Output of a DFT surrogate for known or invented materials (not simulated directly):

- Zn3TiMgTe6 (R3m, #160): ML-r²SCAN maximum thin-film energy harvesting figure of merit 0.14 GPa